Surrogate-model predictions

ML-predicted r2SCAN meta-GGA run on zinc blende GaP, vacancy-mediated calcium diffusion on the gallium sublattice, q=-4 finished: migration barrier = 2.21 eV
surrogate HSE06 hybrid DFT run on h-BN, lithium on the boron site complexed with scandium on the boron site finished: binding energy of the complex for neutral pair from neutral constituents (positive means attraction) = 1.66 eV
ML-estimated HSE06 hybrid DFT run on tetragonal GeO2, scandium on the germanium site complexed with a potassium interstitial defect finished: binding energy of the complex for neutral pair from neutral constituents (positive means attraction) = 3.86 eV
surrogate HSE06 hybrid DFT run on wurtzite GaN (P63mc), C on Ga's site next to interstitial C finished: binding energy of the complex for neutral pair from neutral constituents (positive means attraction) = 3.64 eV
ML-estimated HSE06 hybrid DFT run on HfZrO4 (Pc), vacancy of Hf next to a vacancy of Zr, an ordered alloy finished: binding energy of the complex for neutral pair from neutral constituents (positive means attraction) = 1.33 eV
surrogate HSE06 hybrid DFT run on cuprite (Cu2O), arsenic on the oxygen site complexed with a manganese interstitial defect (remark: shallow levels aren't counted) finished: (+/0) donor level above the valence band = 1.5 eV
estimated HSE06 hybrid DFT run on rhombohedral YOF, Zr_{i} migration, q=+2 finished: migration barrier = 1.8 eV
ML-estimated HSE06 hybrid DFT run on hexagonal La2O3 (P-3m1), Nb on La's site next to Sr on La's site finished: binding energy of the complex for EF = Ev + Eg/2 (positive means attraction) = 0.45 eV
ML-r2SCAN meta-GGA run on orthorhombic YF3, B_{i} migration, q=+3 finished: migration barrier = 1.23 eV
surrogate HSE06 hybrid DFT run on tetragonal SrTiO3, gallium on the strontium site complexed with magnesium on the strontium site (remark: shallow levels aren't counted) finished: (+/−) transition level above the valence band = 3.19 eV
ML-estimated HSE06 hybrid DFT run on 4H-SiC, gallium on the silicon site complexed with palladium on the carbon site finished: binding energy of the complex for (Ga_{Si}-Pd_{C})[2+] from Ga_{Si}[0] + Pd_{C}[2+] (positive means attraction) = 1.82 eV
surrogate HSE06 hybrid DFT run on tetragonal HfSiO4 (I41/amd), aluminum on the hafnium site complexed with a hydrogen interstitial defect finished: binding energy of the complex for (Al_{Hf}-H_{i})[+] from Al_{Hf}[0] + H_{i}[+] (positive means attraction) = 0.44 eV
ML-predicted HSE06 hybrid DFT run on sapphire (Al2O3), silicon on the aluminum site complexed with tungsten on the aluminum site finished: binding energy of the complex for p-type limit, EF = Ev (positive means attraction) = -1.19 eV
ML-estimated HSE06 hybrid DFT run on diamond-cubic Ge, substitutional gallium complexed with substitutional zinc (remark: shallow levels aren't counted) finished: (2−/3−) triple acceptor level above the valence band = 0.5 eV
surrogate HSE06 hybrid DFT run on monoclinic HfO2 (P21/c), tin on the hafnium site complexed with a nitrogen interstitial defect finished: binding energy of the complex for (Sn_{Hf}-N_{i})[3+] from Sn_{Hf}[0] + N_{i}[3+] (positive means attraction) = 0.56 eV
estimated HSE06 hybrid DFT run on zinc blende GaAs, bromine on the arsenic site complexed with silicon on the gallium site finished: binding energy of the complex for (Br_{As}-Si_{Ga})[−] from Br_{As}[0] + Si_{Ga}[+] + 2 e⁻ (positive means attraction) = 0.42 eV
ML-predicted r2SCAN meta-GGA run on ZnSe (F-43m), Sb migration by the vacancy mechanism, zinc-blende, on Zn's site, paired with a vacancy of Zn, charge +1 finished: migration barrier = 1.86 eV
estimated HSE06 hybrid DFT run on wurtzite AlN (P63mc), arsenic on the nitrogen site complexed with tin on the aluminum site (remark: shallow levels aren't counted) finished: (2+/+) double donor level above the valence band = 0.59 eV
estimated HSE06 hybrid DFT run on low quartz (SiO2), copper on the silicon site complexed with rhenium on the silicon site finished: binding energy of the complex for (Cu_{Si}-Re_{Si})[+] from Cu_{Si}[−] + Re_{Si}[2+] (positive means attraction) = 2.96 eV
estimated HSE06 hybrid DFT run on orthorhombic Si2N2O (Cmc21), rhenium on the silicon site complexed with sulfur on the nitrogen site (remark: shallow levels aren't counted) finished: (−/2−) double acceptor level above the valence band = 5.57 eV
estimated HSE06 hybrid DFT run on bixbyite Y2O3, selenium on the oxygen site complexed with titanium on the yttrium site (remark: shallow levels aren't counted) finished: (5+/3+) transition level above the valence band = 0.25 eV
surrogate r2SCAN meta-GGA run on Y3Al5O12 (Ia-3d), S migration by the vacancy mechanism, garnet, on O's site, paired with a vacancy of O, charge +2 finished: migration barrier = 1.84 eV
ML-predicted HSE06 hybrid DFT run on B1 MgO, carbon on the oxygen site complexed with titanium on the magnesium site finished: binding energy of the complex for (C_{O}-Ti_{Mg})[4+] from C_{O}[2+] + Ti_{Mg}[2+] (positive means attraction) = -0.88 eV
surrogate HSE06 hybrid DFT run on 2H-WSe2 (P63/mmc), fluorine on the selenium site complexed with sulfur on the selenium site finished: binding energy of the complex for n-type limit, EF = Ec (positive means attraction) = 0.19 eV
ML-r2SCAN meta-GGA run on bcc Mo, vacancy-mediated boron diffusion on the molybdenum sublattice finished: migration barrier = 1.36 eV
estimated HSE06 hybrid DFT run on monoclinic ZrO2, barium on the zirconium site complexed with strontium on the zirconium site finished: binding energy of the complex for (Ba_{Zr}-Sr_{Zr})[2−] from Ba_{Zr}[0] + Sr_{Zr}[2−] (positive means attraction) = 0.93 eV
ML-estimated r2SCAN meta-GGA run on zinc blende CdTe, Bi_{i} migration, q=+1 finished: migration barrier = 0.89 eV
estimated HSE06 hybrid DFT run on zinc-blende InP (F-43m), C on In's site next to interstitial Co finished: binding energy of the complex for neutral pair from neutral constituents (positive means attraction) = 1.33 eV
estimated HSE06 hybrid DFT run on monoclinic Ga2O3, scandium on the gallium site complexed with silicon on the gallium site finished: binding energy of the complex for n-type limit, EF = Ec (positive means attraction) = 0.07 eV
estimated HSE06 hybrid DFT run on cubic C (Fd-3m), substitutional platinum complexed with a lithium interstitial defect finished: binding energy of the complex for (Pt_{C}-Li_{i})[0] from Pt_{C}[−] + Li_{i}[+] (positive means attraction) = 2.95 eV
estimated HSE06 hybrid DFT run on CuAu-I ordered InGaAs2 (P-4m2), Li on In's site next to Si on In's site, an ordered alloy finished: binding energy of the complex for (Li_{In}-Si_{In})[−] from Li_{In}[2−] + Si_{In}[+] (positive means attraction) = 0.56 eV
ML-HSE06 hybrid DFT run on rutile TiO2 (P42/mnm), fluorine on the oxygen site complexed with silicon on the oxygen site finished: binding energy of the complex for (F_{O}-Si_{O})[5+] from F_{O}[+] + Si_{O}[4+] (positive means attraction) = 0.12 eV